Machine-learning estimates, not calculations

surrogate r2SCAN+rVV10 run on hexagonal CdSe (10-10) on a MnTe (0001) substrate finished: work of separation = 0.69 J/m^2
surrogate r2SCAN+rVV10 run on Rb2Se (110) on a LaTaO4 (100) substrate finished: work of separation = 0.94 J/m^2
surrogate r2SCAN+rVV10 run on Sb (0001) on an Ag2ZnSiS4 (010) substrate (remark: this method failed a lab check: work of separation) finished: work of separation = 0.35 J/m^2
surrogate r2SCAN+rVV10 run on NdZn (110) on a Zr5Te4 (110) substrate finished: work of separation = 1.42 J/m^2
surrogate r2SCAN+rVV10 run on Pm-3m KMnF3(111) on P-3m1 MgBr2(0001) finished: work of separation = 0.19 J/m^2
surrogate r2SCAN+rVV10 run on Cu (110) on a Bi2Te3 (0001) substrate (remark: this method failed a lab check: work of separation) finished: work of separation = 1.11 J/m^2
surrogate r2SCAN+rVV10 run on TiSi2 (001) [Fddd] on a RhF3 (0001) substrate (remark: this method failed a lab check: work of separation) finished: work of separation = 4.41 J/m^2
surrogate r2SCAN+rVV10 run on PaAs (100) on a PdCoO2 (01-15) substrate finished: work of separation = 3.32 J/m^2
surrogate r2SCAN+rVV10 run on RbErS2 (0001) on a BaS3 (100) substrate finished: work of separation = 0.49 J/m^2
surrogate r2SCAN+rVV10 run on Ta2C (0001) on a TlCl (100) substrate (remark: this method failed a lab check: work of separation) finished: work of separation = 0.66 J/m^2
surrogate r2SCAN+rVV10 run on Ti3SiC2 (0001) on an YbIn (111) substrate finished: work of separation = 3.01 J/m^2
surrogate r2SCAN+rVV10 run on CoPt (100) on a GeSe (001) substrate (remark: this method failed a lab check: work of separation) finished: work of separation = 2.51 J/m^2
surrogate r2SCAN+rVV10 run on CuPd(110) on HfSiO4(101) (zircon structure) (remark: this method failed a lab check: a work of adhesion's change between two substrates) finished: work of separation = 1.31 J/m^2
surrogate r2SCAN+rVV10 run on Co2B (101) on a MgV2O6 (001) substrate (remark: this method failed a lab check: work of separation) finished: work of separation = 1.49 J/m^2
surrogate r2SCAN+rVV10 run on Ga2AsP (112) [zincblende (110)] on a BeTe (110) substrate finished: work of separation = 1.5 J/m^2
surrogate r2SCAN+rVV10 run on ScAl3 (110) on a CuAu (001) substrate finished: work of separation = 3.62 J/m^2
surrogate r2SCAN+rVV10 run on ScPd3 (100) on a MoB (001) substrate finished: work of separation = 3.82 J/m^2
surrogate r2SCAN+rVV10 run on AgMg(110) on TaN-ended Ta2N(−12−11) (ε-Fe2N structure) (remark: this method has passed no lab check, and failed one on pairs that react) finished: work of separation = 2.31 J/m^2
surrogate r2SCAN+rVV10 run on Pm-3m PdCu3(100) on Pnma Pt2Ge3(100) finished: work of separation = 2.87 J/m^2
surrogate r2SCAN+rVV10 run on PbTi3O7 (001) on an InGaO3 (0001) substrate finished: work of separation = 1.09 J/m^2
surrogate r2SCAN+rVV10 run on NbSe2 (0001) on a CaAgAs (0001) substrate (remark: this method failed a lab check: work of separation) finished: work of separation = 0.92 J/m^2
surrogate r2SCAN+rVV10 run on Ta2AlC (0001) on a CaMg2Sb2 (0001) substrate (remark: this method failed a lab check: work of separation) finished: work of separation = 2.17 J/m^2
surrogate r2SCAN+rVV10 run on MoN (10-10) on a NaCl (100) substrate (remark: this method failed a lab check: work of separation) finished: work of separation = 0.58 J/m^2
surrogate r2SCAN+rVV10 run on LaRh (001) on a ZrOS (110) substrate (remark: this method failed a lab check: work of separation) finished: work of separation = 2.21 J/m^2